Machine-learning estimates for possibly hypothetical materials (not simulated directly):

- MnSe$_{3}$O$_{9}$ [No. 87]: ML-r²SCAN hole mass 12.7 m_e